Neural-network predictions for real and hypothetical materials (not calculations)

We ran ML-r²SCAN on tetragonal Ag5Mo4Y (space group #83) and found that its room-temperature resistivity is 28.6 μΩ-cm.
We ran ML-r²SCAN on triclinic LaCa2N3 (space group #2) and found that its modulus of elasticity in shear is 40.4 GPa.
We ran ML-r²SCAN with HSE06 band edges on aluminum substituting for silicon (Al(Si)) in monoclinic ZnCu2SiSe2S2 (space group #5) (in the growth that favours it most) (remark: further charges may be stable) and found that its formation energy with the Fermi level at midgap is 0.11 eV.
We ran ML-r²SCAN+rVV10 on the (131) surface of Tb3Sb2S (space group C2/m) and found that its WF is 3.38 eV.